Surrogate-model predictions

Task: estimate the ML-HSE06 result for a N_O substitution next to Te at an O site in monoclinic ZrO2 [P21/c] (remark: shallow levels aren't counted).
Answer: transition level below conduction band (+3/+1) 3.34 eV

Q: What does surrogate HSE06 give for the N vacancy in the first coordination shell of a vacancy left by a missing N atom in wurtzite AlN?
A: The binding energy (positive if they attract) (between neutral defects) is 1.03 eV.

Q: What does ML-predicted HSE06 give for the Ge_Ga substitutional defect in the first coordination shell of one Mn atom in place of a host Ga atom in wurtzite GaN?
A: The energy gain upon Ge_Ga(+1) + Mn_Ga(+1) → Ge_Ga–Mn_Ga(+2) is -0.35 eV.

Task: estimate the ML-HSE06 result for a C_i interstitial next to a Co interstitial in silicon.
Answer: binding energy (attraction positive) for C_i(0) + Co_i(+1) → C_i–Co_i(+1) 0.99 eV

Task: estimate the ML-HSE06 result for a single Li interstitial as a nearest neighbour of the Be interstitial in monoclinic HfO2.
Answer: binding energy (positive if they attract) (between neutral defects) 0.47 eV

Task: estimate the ML-HSE06 result for interstitial Mn paired with Y occupying one Zr site at nearest-neighbour distance in HfZrO4 [Pc] (an ordered alloy) (remark: shallow levels aren't counted).
Answer: ε(0/-1) referenced to the valence band edge 3.79 eV

Task: estimate the estimated HSE06 result for Zr substituting for Ti next to Ti at an interstitial site in tetragonal SrTiO3 [I4/mcm] (remark: shallow levels aren't counted).
Answer: +3/+2 level, VBM-referenced 3.15 eV

Q: What does ML-estimated r2SCAN give for diffusing Ta interstitials, q = +5 in Sc2O3 (bixbyite)?
A: The long-range migration barrier is 2.69 eV.

Task: estimate the estimated HSE06 result for a complex of Ga substituting for Y and substitutional Be on the Y site at nearest-neighbour separation in bixbyite Y2O3 (remark: shallow levels aren't counted).
Answer: transition level below conduction band (-1/-3) 0.45 eV

Q: What does estimated r2SCAN give for In hopping via vacancies in Rh [Fm-3m] (fcc, on Rh's site, paired with a vacancy of Rh)?
A: The migration energy is 2 eV.

Task: estimate the ML-predicted HSE06 result for substitutional B on the C site as a nearest neighbour of interstitial F in diamond (remark: shallow levels aren't counted).
Answer: -1/-2 level, VBM-referenced 1.68 eV

Q: What does surrogate HSE06 give for a complex of the Al_In substitutional defect and the Be interstitial at nearest-neighbour separation in zinc-blende InP (remark: shallow levels aren't counted)?
A: The ε(+2/0) referenced to the valence band edge is 1.31 eV.

Task: estimate the ML-predicted r2SCAN result for Be migration by the vacancy mechanism in TiC [Fm-3m] (rock-salt, on Ti's site, paired with a vacancy of Ti).
Answer: migration barrier 4.52 eV

Q: What does ML-HSE06 give for the Y-on-Ga substitution as a nearest neighbour of a single Fe atom replacing Ga in zinc-blende GaAs (remark: shallow levels aren't counted)?
A: The 0/-1 ionization level above the VBM is 0.51 eV.

Task: estimate the surrogate r2SCAN result for the 0 state of mobile interstitial Ni in anatase TiO2.
Answer: migration energy 0.68 eV

Task: estimate the ML-estimated HSE06 result for interstitial Fe next to interstitial Li in zinc-blende AlAs [F-43m] (remark: shallow levels aren't counted).
Answer: +2/+1 ionization level above the VBM 0.64 eV

Q: What does estimated HSE06 give for the O_P-P_i complex in 3C-GaP (remark: shallow levels aren't counted)?
A: The CBM-referenced depth of ε(-1/-2) is 0.29 eV.

Q: What does surrogate HSE06 give for migration of interstitial Br in BeO [P63mc] (wurtzite, charge -1)?
A: The rate-limiting migration barrier is 1.96 eV.

Task: estimate the surrogate HSE06 result for a Br_Si substitution beside Al in place of one Si atom in 4H-SiC [P63mc] (remark: shallow levels aren't counted).
Answer: energy of the -1/-2 transition above the valence band top 2.9 eV

Q: What does ML-HSE06 give for the Fe interstitial as a nearest neighbour of F substituting for O in theta-Al2O3?
A: The binding energy (positive if they attract) (F_O(+1) + Fe_i(+3) → F_O–Fe_i(+4)) is -1.51 eV.

Task: estimate the ML-estimated HSE06 result for F on O's site next to interstitial In in bixbyite In2O3.
Answer: binding energy of the pair in charge state +4 -1.12 eV

Task: estimate the ML-predicted HSE06 result for a complex of the C_i defect and Al on the Si sublattice at nearest-neighbour separation in beta-Si3N4.
Answer: pair binding energy for a Fermi level at the conduction band's bottom -0.88 eV

Task: estimate the estimated HSE06 result for In on the Si sublattice paired with one La atom in place of a host Hf atom at nearest-neighbour distance in hafnon, HfSiO4.
Answer: binding energy (attraction positive) for In_Si(0) + La_Hf(-1) → In_Si–La_Hf(-1) 0.13 eV

Q: What does ML-estimated HSE06 give for B_i, q = +3 in zinc-blende GaSb?
A: The migration barrier is 0.95 eV.

Q: What does ML-predicted r2SCAN give for scandium migration by the interstitial mechanism in Ga2O3 [C2/m] (β-phase, charge +3)?
A: The migration barrier is 0.76 eV.

Q: What does surrogate HSE06 give for interstitial Cu next to interstitial K in α-quartz SiO2?
A: The E_B (neutral) is 4.17 eV.

Q: What does estimated HSE06 give for a complex of Se on the S site and a K_i interstitial in bulk 2H-MoS2?
A: The binding energy (positive if they attract) (between neutral defects) is -0.04 eV.

Q: What does estimated HSE06 give for C migration by the vacancy mechanism in ZrSiO4 [I41/amd] (zircon-type, on O's site, paired with a vacancy of O, charge -2)?
A: The diffusion barrier is 3.94 eV.

Task: estimate the ML-estimated HSE06 result for the As_Si-Co_i complex in SiGe, ordered as zinc blende (the real alloy is random).
Answer: binding energy (positive if they attract) (As_Si(+1) + Co_i(0) + e⁻ → As_Si–Co_i(0)) 0.26 eV

Q: What does ML-estimated r2SCAN give for interstitial Mn atoms [+1] in wurtzite ZnO?
A: The long-range migration barrier is 0.81 eV.

Task: estimate the ML-HSE06 result for Mg on Zn's site next to interstitial Na in zinc-blende ZnSe [F-43m].
Answer: fixed-charge binding energy for Mg_Zn(0) + Na_i(+1) → Mg_Zn–Na_i(+1) 0.07 eV

Q: What does estimated HSE06 give for a single Ca atom replacing W and Sc on the W sublattice side by side in 2H-WSe2?
A: The energy released by the reaction Ca_W(-1) + Sc_W(-1) → Ca_W–Sc_W(-2) is 0.54 eV.